Values estimated by a neural network for materials that may not exist (not simulated directly)

According to an ML model of a dielectric-dependent hybrid + spin-orbit coupling, β-Al1.5Ga0.5O3/β-AlIn0.25Ga0.75O3 on β-Al0.25In0.5Ga1.25O3(010) (remark: this method failed a lab check) has a conduction band lineup (second layer measured from the first layer) of -0.7 eV. According to ML-r²SCAN, the (001) surface plane of IrVTaTi (space group Pmmm, no. 47) has a DFT-r2SCAN CO adsorption energy of -3.3 eV. At the ML-r2SCAN+rVV10 level, the (101̄) surface plane of Cd₆Cs₆Te₁₁ (space group P1, no. 1) shows an ionisation energy of 3.8 eV. According to ML-r²SCAN, Mn₂Mo₃TiB₄ (space group Amm2, no. 38) has an estimated band gap E_g of 0.0 eV. According to ML-HSE, K2Ag2SrCl6 (space group Pc) has an estimated band gap E_g of 4.1 eV. At the ML-GGA-PBEsol level, the (111) surface plane of BiInNbZr₃ (space group Fmmm, no. 69) shows a workfunction of 3.8 eV. At the ML-HSE level, Ni_Ge in CuDy₃GeSe₇ (space group P6₃, no. 173) (remark: further charges may be stable; 4f levels left out) shows a (0/−) charge transition level above the VBM of 0.2 eV. According to ML-HSE, the (211) surface of CdGeN2 (space group I-42d) (from the bulk band edges) has an ionisation energy of 6.5 eV. According to ML-HSE, CdSrF₄ (space group I4₁/a, no. 88) has an estimated band gap E_g of 6.6 eV. According to ML-r2SCAN with HSE06 band edges, V_O in MoMgO₄ (space group P2/c, no. 13) (at the chemical potential limit most favorable to the defect) (remark: further charges may be stable) has a defect formation energy at mid-gap of -0.3 eV. At the ML-r²SCAN level, the (001) surface plane of CuPt₂Mn (space group I4/mmm, no. 139) shows a workfunction of 4.6 eV. At the ML-r²SCAN level, Zr₂Sc₂O₇ (space group Fd3̄m, no. 227) shows an electron effective mass m* of 0.9 m_e. At the ML-RPBE level, the (101̄) surface plane of TaTi₅C₆ (space group C2/m, no. 12) shows a H adsorption energy (RPBE) of -0.2 eV. At the ML-r²SCAN level, the interface between Sn₃W and Al₂O₃, with 7 O/nm² at the interface (remark: a learned potential made the glass) shows a rigid work of separation of 1.8 J m⁻². According to ML-r2SCAN with HSE06 band edges, V_Mg in ZnMg₂TeS₂ (space group Cmc2₁, no. 36) (at the chemical potential limit most favorable to the defect) (remark: further charges may be stable) has a defect formation energy at mid-gap of 1.6 eV. According to ML-r2SCAN with HSE06 band edges, N_O in Nb₂SrO₄ (space group Pbcm, no. 57) (at the chemical potential limit most favorable to the defect) (remark: further charges may be stable) has a defect formation energy at mid-gap of 0.1 eV. According to ML-r²SCAN, ZrSc₃Ge₂C₂ (space group P3m1, no. 156) has an incompressibility of 121 GPa. According to ML-r²SCAN, the (100) surface of CaY2S4 (space group Pnma) has an ionisation energy of 5.5 eV. According to ML-r²SCAN, Co₂Zn₃Y₃La₁₀Ba₃ (space group Cmcm, no. 63) has an incompressibility of 24 GPa. At the ML-r²SCAN level, the palladium–copper anti-site defect pair in PdCu₃ (space group Pm3̄m, no. 221) (charge: 0) shows an antisite pair formation energy (nearby sites) of 0.5 eV. At the ML-r2SCAN+U level, Co₃Mg₂CuO₈ (space group R3m, no. 160) shows an estimated band gap E_g of 0.0 eV. At the ML-r2SCAN+rVV10 level, V_O⁰ in Bi₂O₅Te (space group Aem2, no. 39) (at the O-rich extreme) shows a ΔE_f of 2.9 eV. According to ML-HSE06 + spin-orbit coupling, In0.5625Al0.4375As0.125P0.875/In0.0625Al0.3125Ga0.625P on AlAs(001) (remark: this method failed a lab check) has a conduction band lineup (second layer measured from the first layer) of -0.2 eV. According to ML-r2SCAN with HSE06's shift, amorphous Sb62Se38 (remark: a learned potential made the glass; this method failed a lab check) has an estimated band gap energy by the Tauc method of 0.5 eV. According to ML-RPBE, the (131) surface plane of RhRu₅ (space group Cmmm, no. 65) has a N adsorption energy (RPBE) of -0.7 eV. According to ML-r²SCAN, the (114) surface plane of AuSc₂Y (space group Immm, no. 71) has a workfunction of 3.2 eV. At the ML-r²SCAN level, amorphous Fe₀.₅₃Co₀.₂₇Hf₀.₂ (remark: a learned potential made the glass) shows a dens. of 10.1 g/cc. According to an ML model of the study of a defect (r2SCAN+rVV10, against HSE06's band edges), Hᵢ in PtFeSb₂Te₂ (space group P2₁, no. 4) (remark: further charges may be stable) has a defect formation enthalpy at mid-gap E_F under the growth conditions most favourable to the defect of 1.3 eV. At the ML-r²SCAN level, TiPu₂CeCs₂O₁₂ (space group Cm, no. 8) shows an E_form of -2.8 eV per atom. According to ML-r2SCAN with HSE06 band edges, Si(111) covered by ScGe, with interfacial Ca (remark: this method failed a lab check) has an n-type barrier height of 0.3 eV. According to ML-r2SCAN with HSE06 band edges, Ni on Hg's site in Ag2HgSiTe2S2 (space group C2) (in the growth that favours it most) (remark: further charges may be stable) has a defect formation energy at mid-gap of 0.7 eV. According to ML-r2SCAN+rVV10, Rb2LiNbTe4 (space group Fddd) has a shear modulus μ of 6 GPa.